Output of a DFT surrogate for materials that may not exist:

compound, theory, remark, result
amorphous Hf55B45 oxide, ML-r2SCAN+rVV10, a learned potential made the glass, ρ 6.63 g/cm^3
In0.6875Ga0.3125As/In0.6875Al0.3125P on ZnTe(001), ML-HSE06 with spin–orbit coupling, this method failed a lab check, valence band discontinuity ΔEv (positive if higher in In0.6875Ga0.3125As) 0.38 eV